Estimated by a model fitted to DFT

## Ca4As2O(001)/ZrS2(0001) interface
ML-r²SCAN+rVV10 results
work of separation per unit area: 0.69 J/m²

## HfRu(100)/Ti3AlN(110) interface
ML-r²SCAN+rVV10 results
work of separation per unit area: 5.3 J/m²

## FeSn(20-21)/Rh(100) interface
ML-r²SCAN+rVV10 results
work of separation per unit area: 3.68 J/m²

## MgCu2(100)/Li(100) interface
ML-r²SCAN+rVV10 results
work of separation per unit area: 2.03 J/m²

## film of La(001) on WSi2(110) (molybdenum disilicide structure)
ML-r²SCAN+rVV10 results
remark: this method has passed no lab check, and failed one on pairs that react
interface separation energy: 2.71 J/m²

## I41/amd YSi2(001) on Fm-3m Ir2P(100)
ML-r²SCAN+rVV10 results
work of separation per unit area: 6.89 J/m²

## Sr4P2O(001)/SrF2(111) interface
ML-r²SCAN+rVV10 results
work of separation per unit area: 0.51 J/m²

## Hf2S(0001)/MgMoN2(10-12) interface
ML-r²SCAN+rVV10 results
remark: this method failed a lab check: work of separation
work of separation per unit area: 4.31 J/m²

## Pnma GdScO3(001) on R-3m NaInS2(10-14)
ML-r²SCAN+rVV10 results
work of separation per unit area: 0.94 J/m²

## LaTaO4(100)/LaRhO3(001) interface
ML-r²SCAN+rVV10 results
work of separation per unit area: 1.57 J/m²

## YNi2(100)/YMg(110) interface
ML-r²SCAN+rVV10 results
work of separation per unit area: 2.62 J/m²

## PtGe2(110)/PtGe(101) interface
ML-r²SCAN+rVV10 results
work of separation per unit area: 1.99 J/m²

## RbSmS2(10-11)/Na2Se(110) interface
ML-r²SCAN+rVV10 results
work of separation per unit area: 0.47 J/m²

## Fm-3m Ir2P(100) on Pm-3m NdCd(111)
ML-r²SCAN+rVV10 results
work of separation per unit area: 4.24 J/m²

## Ir(111)/NbGa3(101) interface
ML-r²SCAN+rVV10 results
work of separation per unit area: 4.52 J/m²

## Cmcm TaB(111) on I-42d AgInSe2(101)
ML-r²SCAN+rVV10 results
remark: this method failed a lab check: work of separation
work of separation per unit area: 1.91 J/m²

## ScB12(111)/HfW2(111) interface
ML-r²SCAN+rVV10 results
work of separation per unit area: 7.84 J/m²

## Rb2S(110)/YScO3(001) interface
ML-r²SCAN+rVV10 results
work of separation per unit area: 0.92 J/m²

## Ca(111)/KI(100) interface
ML-r²SCAN+rVV10 results
remark: this method failed a lab check: work of separation
work of separation per unit area: 0.22 J/m²

## Pmmn TaNi3(001) on Fd-3m SrPd2(111)
ML-r²SCAN+rVV10 results
work of separation per unit area: 2.47 J/m²

## LaCu2(10-10)/AuSn(0001) interface
ML-r²SCAN+rVV10 results
work of separation per unit area: 3.09 J/m²

## Ca(001) on MoB2(10−14) (rhombohedral MoB2 structure)
ML-r²SCAN+rVV10 results
remark: this method has passed no lab check, and failed one on pairs that react
interface separation energy: 2.33 J/m²

## Pb2ZrTiO6(100) [perovskite (110)]/LaRhO3(100) interface
ML-r²SCAN+rVV10 results
work of separation per unit area: 3.34 J/m²

## PrCuS2(001)/HfS2(0001) interface
ML-r²SCAN+rVV10 results
work of separation per unit area: 0.3 J/m²

## BaNb7O9(001)/AgCoO2(0001) interface
ML-r²SCAN+rVV10 results
remark: this method failed a lab check: work of separation
work of separation per unit area: 0.98 J/m²

## ZrRu(100)/RbLuS2(10-11) interface
ML-r²SCAN+rVV10 results
remark: this method failed a lab check: work of separation
work of separation per unit area: 1.35 J/m²

## Cmcm ScGe(111) on I41/amd HfSiO4(101)
ML-r²SCAN+rVV10 results
remark: this method failed a lab check: work of separation
work of separation per unit area: 1.73 J/m²

## MoGe2(100)/Zr2Si(101) interface
ML-r²SCAN+rVV10 results
work of separation per unit area: 3.59 J/m²

## AlP(100)/Mg2Si(111) interface
ML-r²SCAN+rVV10 results
work of separation per unit area: 1.47 J/m²

## Be(0001) on Li-ended LiAlO2(101) (γ-LiAlO2 structure)
ML-r²SCAN+rVV10 results
remark: this method failed a lab check: a work of adhesion's change between two substrates
interface separation energy: 0.72 J/m²

## ZrMo2(110)/GaF3(01-12) interface
ML-r²SCAN+rVV10 results
remark: this method failed a lab check: work of separation
work of separation per unit area: 2.07 J/m²

## film of Au(111) on Na2O(111) (antifluorite structure)
ML-r²SCAN+rVV10 results
remark: this method failed a lab check: a work of adhesion's change between two substrates
interface separation energy: 0.69 J/m²